Estimates, from a fitted model

For each compound: ML-estimated characteristic Debye temperature [kelvin]; ML-estimated formation energy [eV/atom]; ML-estimated Young's modulus [GPa]; ML-estimated mean atomic volume [Å³/atom]
Sr8Ga7.3Si38.7 is 420, -0.21, 110, 20.2
In6Mg2Si2O15 is 460, -2.39, 168, 11.79
Na0.6Al0.98Si1.4Ga0.014 is 410, -0.11, 64, 20.1
Lu2Ag3PtP6 is 270, -0.63, 113, 18.31
SrCu2As1.59Sb0.41 is 230, -0.58, 67, 19.71
Y9V6Au22Pb9 is 140, -0.47, 73, 20.5
cubic FPrTi (Im-3m) is 290, -1.92, 95, 19.24
TaSe1.44Te0.56 is 170, -0.78, 64, 23.2
cubic Rh1.08Ge0.9Si0.1 (P213) is 360, -0.56, 178, 14.39
Re3Ce2B5 is 360, -0.56, 264, 12.97
SrSb2Pt is 220, -0.83, 75, 26.1
PdMgSi is 360, -0.60, 122, 15.78
La3Ni2B1.96Br0.04N2.9 is 320, -1.15, 163, 14.41
Ag2Sn0.95Ge0.05P2 is 220, -0.06, 67, 20.5
ZnFe2 is 390, -0.02, 156, 12.68
Fe0.8Cu0.2Sc2S4 is 360, -1.69, 81, 20.4
CaCu1.85Ag0.01P2 is 350, -0.68, 128, 15.99
La3Co6Cu6Si6Ir2 is 350, -0.50, 171, 15.04
NiSb3 is 240, -0.17, 105, 23.1
Hf5Zn7Au9 is 230, -0.48, 134, 17.05
TbEu2Cl9 is 210, -2.51, 39.6, 24.9
Ir4Ca3P4 is 290, -0.98, 150, 18.09
Mn2Sb0.8Ge0.2 is 270, -0.11, 86, 16.75
Ag9Mn3Pr2P7 is 250, -0.40, 98, 17.97